## TlAlSe₂ (0001) surface [R3̄m, no. 166]
ML-r2SCAN results
VBM depth below vacuum: 4.0 eV

## Hg₃VO₂F₆ (0001) surface [R3̄m, no. 166]
ML-r2SCAN results
specific surface energy: 0.2 J m-2

## Ga₄RuZr₃ [I4/mmm, no. 139]
ML-r2SCAN results
E_form: -0.6 eV atom⁻¹

## Ba₂InSb₂F (012) surface [P2₁2₁2₁, no. 19]
ML-r2SCAN+rVV10 results
VBM depth below vacuum: 3.8 eV